Surrogate-model predictions

Calculations on the nearest-neighbour pair of the Sb-on-Ge substitution and the Fe_i defect in diamond-cubic Ge with surrogate HSE06 yield a binding energy for all-neutral constituents of 0.02 eV.
Calculations on one Be atom in an interstitial position and an empty O lattice site on neighbouring sites in rutile TiO2 (P42/mnm) with surrogate HSE06 yield a binding energy (positive if they attract) (v_O(+2) + Be_i(+2) → v_O–Be_i(+4)) of 0.08 eV.
Calculations on the Ba_C-V_C pair in 3C-SiC with ML-predicted HSE06 yield an equilibrium binding energy at the conduction band's bottom of 3.22 eV.
With ML-estimated HSE06, we obtain for a complex of Na on the Ca site and a Cr interstitial in fluorite CaF2 an association energy for Na_Ca(-1) + Cr_i(+3) → Na_Ca–Cr_i(+2) of 1.9 eV.
Calculations on Mg on La's site next to Sn on La's site in hexagonal La2O3 with ML-estimated HSE06 yield a binding energy associated with Mg_La(-1) + Sn_La(-1) → Mg_La–Sn_La(-2) of 0.11 eV.
With ML-predicted HSE06, we obtain for Cd on Ga's site next to Mg on Ga's site in β-Ga2O3 a binding energy (positive if they attract) (Cd_Ga(+1) + Mg_Ga(0) → Cd_Ga–Mg_Ga(+1)) of 0.4 eV.
With ML-estimated HSE06, we obtain for the 1NN complex of a single S atom replacing O with the Re-on-Hf substitution in monoclinic HfO2 (P21/c) an energy released by the reaction Re_Hf(-2) + S_O(-1) → Re_Hf–S_O(-3) of 1.28 eV.
Calculations on a single Mg atom replacing Hf and Be occupying one Zr site on neighbouring sites in Hf0.5Zr0.5O2 in hafnia's polar orthorhombic form, with Hf and Zr in alternate (001) planes with ML-estimated HSE06 yield a binding energy (positive if they attract) (Be_Zr(0) + Mg_Hf(-1) → Be_Zr–Mg_Hf(-1)) of 1.43 eV.
With estimated HSE06, we obtain for the Na_Si-H_i pair in alpha-quartz SiO2 a pair binding energy for a Fermi level at the conduction band's bottom of -1.11 eV.
Calculations on aluminum replacing a molybdenum atom next to fluorine on the sulfur site in 2H-MoS2 with ML-estimated HSE06 yield a fixed-charge binding energy (q = -1) of 1.83 eV.
Calculations on the Mn_i-Mn_i pair in silicon with ML-estimated HSE06 yield a binding energy with the Fermi level at the valence band's top of -0.04 eV.
Calculations on the Ga_Sn-P_O pair in rutile SnO2 with ML-predicted HSE06 yield a pair binding energy (Ga_Sn(-1) + P_O(+3) → Ga_Sn–P_O(+2)) of 2.58 eV.
Calculations on the nearest-neighbour pair of Sn substituting for Ga and Y occupying one Ga site in zinc-blende GaSb with surrogate HSE06 yield an energy released by the reaction Sn_Ga(+1) + Y_Ga(0) → Sn_Ga–Y_Ga(+1) of 0 eV.
Calculations on Sn on C's site next to interstitial Co in diamond with ML-estimated HSE06 yield an energy lowering upon pairing, Sn_C(0) + Co_i(-1) → Sn_C–Co_i(-1) of 1.23 eV.
With estimated HSE06, we obtain for the As_O-Sc_Al pair in α-Al2O3 a fixed-charge binding energy for As_O(+1) + Sc_Al(0) → As_O–Sc_Al(+1) of 0.47 eV.
With surrogate HSE06, we obtain for the first-neighbour pair formed by the Ca-on-Mg substitution and Y at a site normally held by Mg in rock-salt MgO a fixed-charge binding energy (q = -1) of 0.2 eV.